These calculated values have been blurred a little, so none is exact.

Next is the Ga–vacancy pair moving on the Ti sublattice in anatase O2Ti (5- charge state) (remark: The guest and the vacancy have formal charges of one sign, so they may repel, and be kept together only by the definition), where approximate HSE06 puts the highest transition-state energy among solute hops at about 2.24 eV.
If you need the metastable transition level ε(2−/1−) measured from the VBM for La on Hf's site next to P on Si's site in HfSiO4 (I41/amd), approximate HSE06 gives 5.27 eV.
With the approximate r2SCAN functional, the barrier to migration along the (0 0 1) plane for the Ni–vacancy pair moving on the Ti sublattice in hcp Ti works out to about 1.15 eV.
If you need the interfacial segregation energy relative to bulk Si0.5Ge0.5 for gallium replacing germanium or silicon at the interface of Si0.5Ge0.5 grown on (001)-oriented germanium (2D concentration of 0.78×10¹⁴ atoms per cm²) (remark: the alloy is an ordered stand-in), approximate r2SCAN gives about -0.2 eV.
The approximate HSE06 functional places the barrier to migration along the (1 0 0) plane for S migration by the interstitial mechanism in YF3 (Pnma, orthorhombic, charge -2) at about 0.70 eV.
For the S–N complex (S_O–N_O) in monoclinic Ga2O3, approximate r2SCAN gives the metastable transition level ε(1+/2+) measured from the VBM as 0.6 eV.
System: the MoSTe/MoSeTe vdW heterojunction (remark: this method failed a lab check: barrier for holes); functional: approximate r2SCAN+rVV10 with HSE06 band edges; valence band offset (MoSeTe relative to MoSTe): about -0.2 eV.
Within the approximate HSE06 approximation, the transition level ε(2−/1−) measured from the VBM for Be on Si's site next to vanadium (V, which isn't a vacancy) on Si's site in 4H-SiC (P63mc) takes the value 2.04 eV.
Next is PdSn/BP (001) (remark: this method failed its lab check), where approximate r2SCAN with HSE06 band edges puts the p-SBH at about 0.57 eV.
Approximate HSE06 metastable transition level ε(3−/2−) measured from the VBM for the Mg–F complex (Mg_Hf–F_O) in ferroelectric orthorhombic HfO2: about 5.62 eV.
[approximate HSE06 with spin–orbit coupling] The change in electron Schottky barrier height for In for Ge in plane 4 (site 3, with 3 Ge and 1 Si as neighbours) at a contact of amorphous Ti0.50(Si,Ge)0.50 on Si0.5Ge0.5, sample 3 is 0.31 eV.
For the band offset shift (In0.5Ga0.5P − GaAs) for the B-for-Ga or B-for-In substitution at the heterointerface of In0.5Ga0.5P on (001)-oriented GaAs (2D concentration of 1.56×10¹⁴ atoms per cm²), the approximate r2SCAN value is about 0.0 eV.
This section concerns nitrogen substituted for antimony at the interface of InAs grown on GaSb(001) (2D concentration of 1.33×10¹⁴ atoms per cm²), whose band offset shift (InAs − GaSb) in approximate r2SCAN is about 0.1 eV.
